| Formula | Functional | Remark | Estimated Tauc gap [eV] |
|---|---|---|---|
| a-Si7As12Te81 (at.%) | ML-r²SCAN with HSE06's shift | a learned potential made the glass; this method failed a lab check | 0.65 |
| amorphous Si62Ge21Ti17 oxide | ML-r²SCAN with HSE06's shift | a learned potential made the glass; this method failed a lab check | 5.03 |
| amorphous Ca27Se73 | ML-r²SCAN with HSE06's shift | a learned potential made the glass; this method failed a lab check | 1.90 |
| amorphous Y61Si20W19 oxide | ML-r²SCAN with HSE06's shift | a learned potential made the glass; this method failed a lab check | 4.50 |
| a-Ta2O5–La2O3–Al2O3 (72 mol% Ta2O5, 14 mol% La2O3, 14 mol% Al2O3) | ML-r²SCAN with HSE06's shift | a learned potential made the glass; this method failed a lab check | 4.81 |
| a-TeO2–WO3–Bi2O3 (74.7 mol% TeO2, 20 mol% WO3, 5.3 mol% Bi2O3) | ML-r²SCAN with HSE06's shift | a learned potential made the glass; this method failed a lab check | 3.56 |
| a-Zn35As18Se47 (at.%) | ML-r²SCAN with HSE06's shift | a learned potential made the glass; this method failed a lab check | 1.76 |
| a-ZrO2–Bi2O3–PbO–TiO2 (57.5 mol% ZrO2, 19.8 mol% Bi2O3, 12 mol% PbO, 10.8 mol% TiO2) | ML-r²SCAN with HSE06's shift | a learned potential made the glass; this method failed a lab check | 3.60 |
| amorphous Ta35Hf34Si31 oxide | ML-r²SCAN with HSE06's shift | a learned potential made the glass; this method failed a lab check | 5.07 |
| a-ZrO2–Ta2O5–PbO (64 mol% ZrO2, 14.3 mol% Ta2O5, 21.7 mol% PbO) | ML-r²SCAN with HSE06's shift | a learned potential made the glass; this method failed a lab check | 4.29 |
| a-SrO–Al2O3–Y2O3 (61.1 mol% SrO, 23.6 mol% Al2O3, 15.3 mol% Y2O3) | ML-r²SCAN with HSE06's shift | a learned potential made the glass; this method failed a lab check | 4.93 |
| a-Ta2O5–La2O3 (76 mol% Ta2O5, 24 mol% La2O3) | ML-r²SCAN with HSE06's shift | a learned potential made the glass; this method failed a lab check | 4.82 |